# Surrogate-model predictions for known or invented materials (not first-principles results)

With ML-r2SCAN+rVV10, we obtain for tetragonal BAsO4(100) covered by orthorhombic AuSn4(010) an interface dipole potential step ΔV of -0.83 eV.
With ML-r2SCAN+rVV10, we obtain for cubic GaN(110) covered by hexagonal GaN(10-10) an interface dipole potential step ΔV of -0.03 eV.
Calculations on cubic KBr(110) covered by chalcopyrite CuAlTe2(110) with ML-r2SCAN+rVV10 yield an interface dipole potential step ΔV of 1.77 eV.
With ML-r2SCAN+rVV10, we obtain for tetragonal MgSiAs2(100) covered by cubic NaCl(100) an interface dipole potential step ΔV of -1.22 eV.
Calculations on Fd-3m Ge(111) on I4/mmm SrO2(001) with ML-r2SCAN+rVV10 yield an interface dipole potential step ΔV of 0.38 eV.
With ML-r2SCAN+rVV10, we obtain for cubic InP(110) covered by chalcopyrite-type ZnSnSb2(110) an interface dipole potential step ΔV of -0.12 eV.
With ML-r2SCAN+rVV10, we obtain for tetragonal AgInSe2(101) covered by tetragonal LaOBr(001) an interface dipole potential step ΔV of 0.00 eV.
With ML-r2SCAN+rVV10, we obtain for tetragonal CuGaSe2(110) covered by cubic RbCl(100) an interface dipole potential step ΔV of -1.36 eV.
Calculations on tetragonal InGaSb2(100) [zincblende (110)] covered by cubic InSb(100) with ML-r2SCAN+rVV10 yield an interface dipole potential step ΔV of -0.02 eV.
Calculations on rhombohedral KTbS2(10-11) covered by monoclinic Ta6S(10-1) with ML-r2SCAN+rVV10 yield an interface dipole potential step ΔV of 1.55 eV.
With ML-r2SCAN+rVV10, we obtain for tetragonal PtS(101) covered by cubic BaF2(110) an interface dipole potential step ΔV of -1.96 eV.
Calculations on orthorhombic Ag2BaSnS4(001) covered by anti-ThCr2Si2-type Gd2BiO2(001) with ML-r2SCAN+rVV10 yield an interface dipole potential step ΔV of -0.49 eV.
With ML-r2SCAN+rVV10, we obtain for trigonal AlPO4(0001) covered by tetragonal TiAl3(101) an interface dipole potential step ΔV of -0.96 eV.
With ML-r2SCAN+rVV10, we obtain for Pnma Sr2Sn(001) on R-3c LaAlO3(10-14) an interface dipole potential step ΔV of -0.41 eV.
Calculations on tetragonal Bi2O2Te(101) covered by tetragonal SnO2(100) with ML-r2SCAN+rVV10 yield an interface dipole potential step ΔV of 1.82 eV.
Calculations on zircon-type TaBO4(100) covered by α-B6O(0001) with ML-r2SCAN+rVV10 yield an interface dipole potential step ΔV of 0.01 eV.
With ML-r2SCAN+rVV10, we obtain for cubic BaF2(111) covered by tetragonal SmSF(001), coincidence cell 2 an interface dipole potential step ΔV of 1.66 eV.
Calculations on monoclinic BiVO4(010) covered by hexagonal AuSn(0001) with ML-r2SCAN+rVV10 yield an interface dipole potential step ΔV of -0.62 eV.
Calculations on cubic LiCl(100) covered by cubic BaTe(100), coincidence cell 2 with ML-r2SCAN+rVV10 yield an interface dipole potential step ΔV of -0.06 eV.
With ML-r2SCAN+rVV10, we obtain for trigonal CaI2(0001) covered by hexagonal Sc5Ge3(0001) an interface dipole potential step ΔV of -0.36 eV.
Calculations on Pnma YCuS2(101) on F-43m GaP(110) with ML-r2SCAN+rVV10 yield an interface dipole potential step ΔV of -0.38 eV.
With ML-r2SCAN+rVV10, we obtain for orthorhombic LaGaO3(100) covered by cubic In2O3(110) an interface dipole potential step ΔV of -0.40 eV.
Calculations on chalcopyrite CuBS2(101) covered by cubic AuZn(100) with ML-r2SCAN+rVV10 yield an interface dipole potential step ΔV of -0.09 eV.
With ML-r2SCAN+rVV10, we obtain for cubic NaCl(100) covered by zircon GdVO4(100) an interface dipole potential step ΔV of 0.59 eV.